Estimated by a model fitted to DFT

1. molybdenite (MoS₂) [No. 194], Be atom occupying a Mo lattice site neighboring a Sc atom occupying a Mo lattice site: ML-HSE06 Eb for Be_Mo× + Sc_Mo′ -> (Be_Mo-Sc_Mo)′ (positive = bound) 0.9 eV